ML-r2SCAN gives Li11LuSiSe4S5 (C2) an electron effective mass of 0.7 m_e.

ML-HSE06 + SOC gives GaSb/Ga$_{0.75}$In$_{0.25}$Sb grown on InAs(001) (remark: this method failed a lab check) an electron barrier from the first layer into the second of -0.1 eV.

ML-HSE06 + SOC predicts that Ga$_{0.375}$Al$_{0.625}$N/In$_{0.1875}$Al$_{0.3125}$Ga$_{0.5}$N grown on In$_{0.375}$Ga$_{0.625}$N(0001) (remark: this method failed a lab check) has a hole barrier from the first layer into the second of -0.1 eV.

ML-r2SCAN gives Cr2 Fe5 Ni2 O44 Rh12 Y9 (P-1, #2) a predicted band gap of 0.8 eV.

ML-r2SCAN+rVV10 gives amorphous Ni42Zn31Si27 oxide (remark: a learned potential made the glass) a Young's modulus of 87 GPa.

ML-r2SCAN gives O12 Se3 Y2 (R-3c, #167) a static dielectric constant of 6.0.

ML-r2SCAN gives a (001)-oriented Cl1 Er1 O3 Sr2 surface (P4/nmm, #129) (remark: 4f levels left out) an ionization potential of 6.4 eV.

ML-r2SCAN gives a ScSi/ZnO(10-10) Schottky contact an interface energy of -3.1 J/m².

ML-r2SCAN+D4 gives a (211)-oriented As2 O1 S3 Sb2 Se2 surface (P2$_1$, #4) a surface energy of 0.3 J/m2.

ML-HSE06 gives Ag1 Ba4 I2 Li1 O12 (Fm-3m, #225) an electronic permittivity of 3.8.

ML-r2SCAN predicts that a (10-17)-oriented Ni1 O14 Ta4 Zn3 surface (R-3m, #166) has an ionization potential of 6.4 eV.

an ML model of a dielectric-dependent hybrid + SOC gives Sr$_{0.5}$Pb$_{0.5}$Hf$_{0.75}$Sn$_{0.25}$O$_3$/SrSnO$_3$ grown on KNbO$_3$(001) (remark: this method failed a lab check) an electron barrier from the first layer into the second of -0.9 eV.

an ML model of a dielectric-dependent hybrid + SOC gives LaSc$_{0.75}$Ga$_{0.25}$O$_3$/K$_{0.5}$Na$_{0.5}$Ta$_{0.25}$Nb$_{0.75}$O$_3$ grown on PrScO$_3$(001) (remark: this method failed a lab check) an electron barrier from the first layer into the second of -3.2 eV.

ML-r2SCAN gives Cd1 Cu2 Ge1 O4 (P2$_1$2$_1$2$_1$, #19) (300 K) an isotopically pure lattice thermal conductivity of 2.2 W/(m K).

ML-r2SCAN+rVV10 gives bilayer TaReTe$_4$ (remark: this method failed a lab check) a work of separation of 0.35 J/m².

ML-r2SCAN+U+rVV10 predicts that Cl8 Co2 Li1 Rb3 (Pm, #6) has an electron effective mass of 44 m_e.